Crystal  Method  Remark  Predicted optical band gap E_g from the Tauc plot [eV]
amorphous Zr51Al22Si20Hf7 oxide  ML-r2SCAN with HSE06's shift  a learned potential made the glass; this method failed a lab check  5.4
amorphous Al₀.₇₅Nb₀.₂₅O₁.₇₅  ML-r2SCAN with HSE06's shift  a learned potential made the glass; this method failed a lab check  4.4
amorphous S48Ga31Se21  ML-r2SCAN with HSE06's shift  a learned potential made the glass; this method failed a lab check  2.1
amorphous Se₀.₅₁Sb₀.₃₈Te₀.₁₁  ML-r2SCAN with HSE06's shift  a learned potential made the glass; this method failed a lab check  1.2